La4Mg9Ga2Sn12Pt3 (space group #13) | ML-r²SCAN | CIELAB lightness: 79.8
O2Au2Al (space group #12) | ML-r²SCAN | CIELAB lightness: 64.1
VW2O6 (space group #136) | ML-r²SCAN | CIELAB lightness: 47.5
Ba2La4Al27Sn2 (space group P4/mmm) | ML-r²SCAN | CIELAB lightness: 86.5
Zr2Ga9Bi (space group P4/mmm) | ML-r²SCAN | CIELAB lightness: 86.8
Ag5Pt7 (space group C2/m) | ML-r²SCAN | CIELAB lightness: 85.5
BaZr2In3 (space group #123) | ML-r²SCAN | CIELAB lightness: 77.1
In2Cu2Zn3 (space group #12) | ML-r²SCAN | CIELAB lightness: 90.7
NdMg2Si2 (space group #15) | ML-r²SCAN | CIELAB lightness: 76.5
La3InAl (space group Cmcm) | ML-r²SCAN | CIELAB lightness: 83.3
AuSn3As2 (space group #71) | ML-r²SCAN | CIELAB lightness: 91.2
ScRh2PdB (space group #123) | ML-r²SCAN | CIELAB lightness: 81.2